A fitted model's guesses for real and hypothetical materials (not simulated directly):

According to ML-DFT (r2SCAN), an amorphous SiO2–HfO2 dielectric stack incorporating an interlayer of phosphorus oxide (remark: a learned potential made the glass; this method failed a lab check; the HfO2 is largely crystalline) has a threshold-voltage change (ΔVTH) of -0.48 V.
At the ML-DFT (r2SCAN) level, the a-SiO2/a-HfO2 heterostructure with a ternary oxide interlayer of 50 cation% Ca and 50 cation% Dy (remark: a learned potential made the glass; this method failed a lab check; the HfO2 is largely crystalline) shows a threshold-voltage change (ΔVTH) of -0.66 V.
According to ML-DFT (r2SCAN), the a-SiO2/a-HfO2 heterostructure with a ternary oxide interlayer of 75 cation% Sn and 25 cation% Ga (remark: a learned potential made the glass; this method failed a lab check; the HfO2 is largely crystalline) has a threshold-voltage change (ΔVTH) of 0.02 V.
At the ML-DFT (r2SCAN) level, the a-SiO2/a-HfO2 heterostructure with a ternary oxide interlayer of 75 cation% Ge and 25 cation% Ce (remark: a learned potential made the glass; this method failed a lab check; the HfO2 is largely crystalline) shows a threshold-voltage change (ΔVTH) of -0.30 V.
According to ML-DFT (r2SCAN), amorphous SiO2/HfO2 with an oxide layer of 50% Ra and 50% Ce, at 10.9×10¹⁴ cations/cm² (remark: a learned potential made the glass; this method failed a lab check; the HfO2 is largely crystalline) has a threshold-voltage change (ΔVTH) of -0.74 V.
According to ML-DFT (r2SCAN), the a-SiO2/a-HfO2 heterostructure with a ternary oxide interlayer of 50 cation% Lu and 50 cation% Tm (remark: a learned potential made the glass; this method failed a lab check; the HfO2 is largely crystalline) has a threshold-voltage change (ΔVTH) of -0.24 V.
At the ML-DFT (r2SCAN) level, the a-SiO2/a-HfO2 heterostructure with a ternary oxide interlayer of 75 cation% Ho and 25 cation% Rb (remark: a learned potential made the glass; this method failed a lab check; the HfO2 is largely crystalline) shows a threshold-voltage change (ΔVTH) of -0.76 V.
At the ML-DFT (r2SCAN) level, amorphous SiO2/HfO2 with an oxide layer of 75% Ca and 25% C (remark: a learned potential made the glass; this method failed a lab check; the HfO2 is largely crystalline) shows a threshold-voltage change (ΔVTH) of -0.81 V.
At the ML-DFT (r2SCAN) level, amorphous SiO2/HfO2 with an oxide layer of U, at 3.6×10¹⁴ cations/cm² (remark: a learned potential made the glass; this method failed a lab check; the HfO2 is largely crystalline) shows a threshold-voltage change (ΔVTH) of -0.26 V.
At the ML-DFT (r2SCAN) level, the a-SiO2/a-HfO2 heterostructure with a ternary oxide interlayer of 50 cation% Sc and 50 cation% Ti (remark: a learned potential made the glass; this method failed a lab check; the HfO2 is largely crystalline) shows a threshold-voltage change (ΔVTH) of -0.07 V.
According to ML-DFT (r2SCAN), amorphous SiO2/HfO2 with an oxide layer of 75% Y and 25% Pr (remark: a learned potential made the glass; this method failed a lab check; the HfO2 is largely crystalline) has a threshold-voltage change (ΔVTH) of -0.46 V.
At the ML-DFT (r2SCAN) level, the a-SiO2/a-HfO2 heterostructure with a ternary oxide interlayer of 75 cation% Sr and 25 cation% Y (remark: a learned potential made the glass; this method failed a lab check; the HfO2 is largely crystalline) shows a threshold-voltage change (ΔVTH) of -1.01 V.
At the ML-DFT (r2SCAN) level, the a-SiO2/a-HfO2 heterostructure with a ternary oxide interlayer of 50 cation% Dy and 50 cation% Ce (remark: a learned potential made the glass; this method failed a lab check; the HfO2 is largely crystalline) shows a threshold-voltage change (ΔVTH) of -0.45 V.
At the ML-DFT (r2SCAN) level, amorphous SiO2/HfO2 with an oxide layer of 50% Pb and 50% Tl (remark: a learned potential made the glass; this method failed a lab check; the HfO2 is largely crystalline) shows a threshold-voltage change (ΔVTH) of -1.04 V.
According to ML-DFT (r2SCAN), the a-SiO2/a-HfO2 heterostructure with a ternary oxide interlayer of 50 cation% Eu and 50 cation% U (remark: a learned potential made the glass; this method failed a lab check; the HfO2 is largely crystalline) has a threshold-voltage change (ΔVTH) of -0.24 V.
At the ML-DFT (r2SCAN) level, the a-SiO2/a-HfO2 heterostructure with a ternary oxide interlayer of 50 cation% Ca and 50 cation% W (remark: a learned potential made the glass; this method failed a lab check; the HfO2 is largely crystalline) shows a threshold-voltage change (ΔVTH) of -0.49 V.
At the ML-DFT (r2SCAN) level, the a-SiO2/a-HfO2 heterostructure with a ternary oxide interlayer of 50 cation% La and 50 cation% P (remark: a learned potential made the glass; this method failed a lab check; the HfO2 is largely crystalline) shows a threshold-voltage change (ΔVTH) of -0.49 V.
At the ML-DFT (r2SCAN) level, the a-SiO2/a-HfO2 heterostructure with a ternary oxide interlayer of 75 cation% Gd and 25 cation% Ga (remark: a learned potential made the glass; this method failed a lab check; the HfO2 is largely crystalline) shows a threshold-voltage change (ΔVTH) of -0.35 V.
According to ML-DFT (r2SCAN), the a-SiO2/a-HfO2 heterostructure with a ternary oxide interlayer of 75 cation% Ta and 25 cation% W (remark: a learned potential made the glass; this method failed a lab check; the HfO2 is largely crystalline) has a threshold-voltage change (ΔVTH) of -0.23 V.
According to ML-DFT (r2SCAN), the a-SiO2/a-HfO2 heterostructure with a ternary oxide interlayer of 50 cation% Mg and 50 cation% V (remark: a learned potential made the glass; this method failed a lab check; the HfO2 is largely crystalline) has a threshold-voltage change (ΔVTH) of -0.20 V.
According to ML-DFT (r2SCAN), the a-SiO2/a-HfO2 heterostructure with a ternary oxide interlayer of 75 cation% Gd and 25 cation% Zr (remark: a learned potential made the glass; this method failed a lab check; the HfO2 is largely crystalline) has a threshold-voltage change (ΔVTH) of -0.35 V.
At the ML-DFT (r2SCAN) level, the a-SiO2/a-HfO2 heterostructure with a ternary oxide interlayer of 50 cation% Tm and 50 cation% In (remark: a learned potential made the glass; this method failed a lab check; the HfO2 is largely crystalline) shows a threshold-voltage change (ΔVTH) of -0.17 V.
At the ML-DFT (r2SCAN) level, the a-SiO2/a-HfO2 heterostructure with a ternary oxide interlayer of 75 cation% Sc and 25 cation% Tb (remark: a learned potential made the glass; this method failed a lab check; the HfO2 is largely crystalline) shows a threshold-voltage change (ΔVTH) of -0.20 V.
At the ML-DFT (r2SCAN) level, the a-SiO2/a-HfO2 heterostructure with a ternary oxide interlayer of 75 cation% Ag and 25 cation% Ga (remark: a learned potential made the glass; this method failed a lab check; the HfO2 is largely crystalline) shows a threshold-voltage change (ΔVTH) of -0.80 V.